Q: What does an ML model of a dielectric-dependent hybrid + SOC give for the β-AlIn0.5Ga0.5O3/β-Al0.75Ga1.25O3 interface, coherently strained to (001)-oriented β-Al0.75Ga1.25O3 (remark: this method failed a lab check)?
A: The valence band discontinuity ΔEv (positive if higher in β-AlIn0.5Ga0.5O3) is 0.20 eV.

Task: estimate the ML-DFT (r2SCAN) result for orthorhombic LiBe2BO4 (space group Pnma).
Answer: static εr 6.8

Task: estimate the ML model of a dielectric-dependent hybrid + SOC result for the β-AlIn0.25Ga0.75O3/β-Al0.75In0.5Ga0.75O3 interface, coherently strained to (010)-oriented β-Al0.5In0.5GaO3 (remark: this method failed a lab check).
Answer: conduction band discontinuity ΔEc (positive if higher in β-Al0.75In0.5Ga0.75O3) -0.55 eV

Task: estimate the ML-DFT (r2SCAN) result for monoclinic CuSn4 (space group P2/m).
Answer: enthalpy of formation 0.12 eV per atom

Task: estimate the ML model of a dielectric-dependent hybrid + SOC result for the β-Al0.75Ga1.25O3/β-Al1.5Ga0.5O3 interface, coherently strained to (001)-oriented β-Al0.25In0.25Ga1.5O3 (remark: this method failed a lab check).
Answer: valence band discontinuity ΔEv (positive if higher in β-Al0.75Ga1.25O3) 0.24 eV

Task: estimate the ML-hybrid DFT (HSE06) result for BaNiCrO6 (space group C2).
Answer: optical dielectric constant 5.37

Task: estimate the ML model of the study of adsorption in HSE06+D4 (starting from r²SCAN's structures) result for orthorhombic YCoSi (101) (space group Pnma).
Answer: energy of adsorption of sulfur from D4-corrected HSE06 -3.05 eV

Q: What does ML-DFT (r2SCAN) give for the neutral nitrogen vacancy in monoclinic NbMo4N3 (space group C2/m) (N-rich regime)?
A: The energy of formation is 1.41 eV.

Q: What does ML-r²SCAN+D4 give for rhombohedral LiPrS2 (space group R-3m)?
A: The shear modulus is 25.1 GPa.

Q: What does ML-r²SCAN+U on a learned potential's paths give for diffusion of interstitial magnesium in orthorhombic MgNi2Fe(PO4)3 (space group Imma) (ion charge: 2, path: the easiest)?
A: The migration barrier is 0.43 eV.

Task: estimate the ML-DFT (r2SCAN) result for Al2AsN (space group P-42c).
Answer: isotopically pure average lattice thermal conductivity at room temperature (r2SCAN, BTE) 51 W/(m·K)

Task: estimate the ML-DFT (r2SCAN) result for rhombohedral BaGa2As2O7 (space group R32).
Answer: optical dielectric constant 3.07